Machine-learning estimates, not calculations

{"compound": "θ-Al2O3", "space_group": "C2/m", "system": "vacancy of O next to interstitial Be", "method": "surrogate HSE06", "binding energy (positive if they attract) (Fermi level at mid-gap) [eV]": 0.87}
{"compound": "β-Si3N4", "system": "Sr substitutional on Si next to a Ti substitutional on Si", "method": "ML-estimated HSE06", "binding energy (positive if they attract) (Sr_Si(+1) + Ti_Si(0) → Sr_Si–Ti_Si(+1)) [eV]": 0.51}